Calculated results with some random noise added

A Cd–H defect pair (Cd_Ga–H_i) in hexagonal GaN was studied in approximate DFT-HSE06, where its binding energy (positive if they attract) (between neutral defects) equals 3.81 eV.